Property summary for K<sub>8</sub>Zn<sub>15.28</sub>Rh<sub>2.72</sub>Sb<sub>28</sub>: ML-estimated longitudinal sound velocity, 3.79 km/sec.